Crystal & Space group & Method & Refractive index at 589 nm (along c) \\
\hline
thallium cadmium gold sulfide Tl$_{2}$CdAu$_{4}$S$_{4}$ & Ibam & ML-r²SCAN shifted to the HSE06 gap & 3.21 \\
Fr$_{2}$Pb$_{2}$Si$_{2}$O$_{7}$ & P$\bar{3}$m1 & ML-r²SCAN shifted to the HSE06 gap & 1.86 \\
C$_{10}$H$_{9}$N & P2$_{1}$/c & ML-r²SCAN shifted to the HSE06 gap & 1.92 \\
Y3AuSnS7 & P3m1 & ML-r²SCAN shifted to the HSE06 gap & 2.74 \\